ML estimates for real and hypothetical materials.

Ca3B2N4 (Cmce)
functional: ML-r²SCAN
average linear thermal expansion coefficient at 300 K: 11.1 ppm/°C

La0.5Bi0.5Al0.25Sc0.75O3/LaGaxSc1−xO3 (x = 0.5) heterojunction, strained to KNbO3 (001)
functional: an ML model of a dielectric-dependent hybrid with spin–orbit coupling
remark: this method failed a lab check
conduction band lineup (LaGa0.5Sc0.5O3 measured from La0.5Bi0.5Al0.25Sc0.75O3): 1.91 eV

Li3NbS4 (P-43m)
functional: ML-r2SCAN and r2SCAN+rVV10
static dielectric constant ε0: 4.29

MgSe/MgS1−xTex (x = 0.1875) heterojunction, strained to InP (110)
functional: ML-HSE06 with spin–orbit coupling
remark: this method failed a lab check
conduction band lineup (MgS0.8125Te0.1875 measured from MgSe): -0.03 eV